These notes report only estimates from a machine-learned model of what the named methods would give, not calculations or measurements. Some random noise has been added.

Note on the O_i defect next to an extra Al atom between lattice sites in HfSiO4 (I41/amd) (remark: all defects neutral): pair binding energy with surrogate HSE06 is 5.9 eV.
Here the binding energy for an extra Hf atom between lattice sites and the C_i defect in adjacent positions in the SnO lattice (remark: all defects neutral) is given by surrogate HSE06 as 1.5 eV.
The surrogate HSE06 number for the neutral-pair binding energy (positive when the pair is more stable than its separate neutral parts) of Br on the S sublattice as a nearest neighbour of Ag substituting for Mo in monolayer MoS2 is 2.5 eV.
Going by surrogate HSE06, the binding energy (neutral pair relative to its separate neutral parts, positive if bound) for Si2N2O (Cmc21) with the Bi_Si substitutional defect sitting right next to a vacancy left by a missing N atom should be 6.09 eV.
Surrogate HSE06 neutral-pair binding energy for a single Ag atom replacing B with the Mn interstitial as its nearest neighbour in BN (F-43m): 4.6 eV.
The value we adopt for the surrogate HSE06 pairing energy (isolated neutral defects minus neutral pair, positive if bound) of ZnSe (F-43m) containing an interstitial Zr atom and one Si atom in place of a host Se atom as nearest neighbours is about 4.08 eV.
Question: For an interstitial Pd atom adjacent to As on the O sublattice in HfZrO4, what is the neutral complex binding energy in surrogate HSE06? Answer: about 3.79 eV.
